| compound | symmetry | functional | intraband plasma frequency [eV] |
|---|---|---|---|
| CuRh4Au | F-43m | ML-r2SCAN meta-GGA | 5.65 |
| Cu2Ga4V | R-3m, #166 | ML-r2SCAN meta-GGA | 4.10 |
| Ta5Cr2NiB3N | P-6m2 | ML-r2SCAN meta-GGA | 2.30 |
| La3Y3Mn4OsAu2 | C2/m | ML-r2SCAN meta-GGA | 1.63 |
| PrRuSn | Pnma, #62 | ML-r2SCAN meta-GGA | 2.73 |
| Al4La3Pd2 | C2/m, #12 | ML-r2SCAN meta-GGA | 2.67 |
| NdNi2B2C | I4/mmm | ML-r2SCAN meta-GGA | 4.68 |
| CaSiZr | I4/mmm, #139 | ML-r²SCAN+rVV10 | 2.74 |
| GePtSc | P63mc, #186 | ML-r2SCAN meta-GGA | 4.12 |
| Ca2Pd3GeSn4 | Pmmm | ML-r2SCAN meta-GGA | 4.53 |
| Sn2YZn | R32, #155 | ML-r2SCAN meta-GGA | 4.51 |
| As4O3Tm8 | Pma2, #28 | ML-r2SCAN meta-GGA | 2.34 |
| CuGe2Ni | P-3m1, #164 | ML-r2SCAN meta-GGA | 7.00 |
| NiGeOS | Amm2 | ML-r²SCAN+rVV10 | 1.92 |
| CaMg3AgAu4 | F-43m | ML-r2SCAN meta-GGA | 6.22 |
| B2Ni5Pt6Ru | C2/m, #12 | ML-r2SCAN meta-GGA | 3.73 |
| PuS2TeY4 | P1, #1 | ML-r2SCAN meta-GGA | 1.35 |
| Cu3GaRu4Y7 | P21/m, #11 | ML-r2SCAN meta-GGA | 2.48 |
| Ag2IrZn8 | Immm, #71 | ML-r2SCAN meta-GGA | 5.55 |
| Ac3AlRh4Si3Sn11 | P3m1, #156 | ML-r2SCAN meta-GGA | 3.08 |
| Ir21Mg32Nb8Rh3 | I4/mmm, #139 | ML-r2SCAN meta-GGA | 2.53 |
| CaPt2Zr2 | I4/mmm, #139 | ML-r2SCAN meta-GGA | 3.61 |
| C8NaSb2TaZr8 | P3m1, #156 | ML-r2SCAN meta-GGA | 3.52 |
| Ba4Pt3Rh3Zn10 | I4mm, #107 | ML-r2SCAN meta-GGA | 2.94 |